According to ML-r²SCAN, BaPtCuSb2 [P4/nmm] has a root-mean-square Fermi velocity of 6.73 ×10⁵ m/s.
At the ML-r2SCAN with HSE06 band edges level, ErAu2 on ZnO(10-10) (remark: this method failed a lab check; 4f levels left out) shows an EF − Ev at the interface of 2.83 eV.
According to ML-r2SCAN + SOC, PdMgS3 [C2/m] has a spin splitting ΔCB of 0.0 meV.
According to ML-r2SCAN with HSE06 band edges, hydrogen at an interstitial site in Co1 La3 O6 [#36] (at the allowed chemical potentials that minimize its formation energy) (remark: further charges may be stable) has an energy of formation for net charge +1 with the electron chemical potential at the VBM of -1.35 eV.
According to ML-r²SCAN, Ba1 Pb1 Se6 Si2 [#160] has a volume per atom of 30.3 Å^3/atom.
According to ML-r2SCAN+rVV10 shifted to the HSE06 gap, Tl4GeS4 [P42/nmc] has an estimated absorption edge offset above Eg of 0.305 eV.
According to ML-r²SCAN, Ca3 Ge4 V3 [#99] has a density of states at the Fermi level of 0.344 per eV per atom.
According to ML-r2SCAN+rVV10, Rb2Hg3S4 [Ibam] has an elastic stiffness C44 of 10.8 GPa.
According to ML-r²SCAN, La1 Pd1 Si2 Sn1 [#107] has a Poisson coefficient of 0.315.
At the ML-r²SCAN level, Al8 Cu5 O2 Y2 [#156] shows a smallest eigenvalue of the unscreened plasma frequency tensor of 2.18 eV.
According to ML-r²SCAN, Ti2 U1 [#129] has a density of states at the Fermi level of 1.31 per eV per atom.
At the ML-r²SCAN level, Mn1 Nb1 Ti3 [#12] shows an interband ε2 at 1.5 eV of 32.4.
According to ML-r²SCAN, Bi2 K3 Lu1 O6 [#164] has an in-plane electron effective mass m*ab of 0.72 m_e.
According to ML-r²SCAN, Al12 Ca2 Ce1 V2 [#65] has a reflectance at the dip minimum of 54.3 %.
At the ML-r²SCAN level, Cu2BiO6 [Pnnm] shows an optical reflectivity R at 450 nm of 36.6 %.
According to ML-r²SCAN, Ge6 Ir4 Y1 [#121] has a λ_dip (reflectance) of 660 nm.
At the ML-HSE06+D3 level, Ag2 Ge1 Hg1 S2 Se2 [#5] shows a ρ of 6.29 g/cm3.
At the ML-r2SCAN+rVV10 level, Cd4 Hg1 Mg1 S4 Te2 [#1] shows a net spin moment of 0.000 μ_B/atom.
According to ML-r²SCAN, Nd2Mn3PPdO11 [P4/mmm] has a ρ of 5.81 g/cm3.
At the ML-HSE level, Na1 O1 [#92] shows an electronic polarizability αe of 3.17 Å³ per formula unit.
According to ML-r²SCAN, Ge2 Ti1 Y1 [#71] has a ⟨ωph⟩ of 172 cm^-1.
According to ML-HSE, O8 Rb2 Sr1 Te2 [#166] has an optical reflectivity at photon energies below Eg of 0.0588.
At the ML-r2SCAN+rVV10 level, NaBaSb [P63/mmc] shows a phonon free energy Fph(298 K) of -61 meV atom⁻¹.
At the ML-r²SCAN level, C1 F1 Ti2 [#166] shows a ρ of 4.67 g/cm3.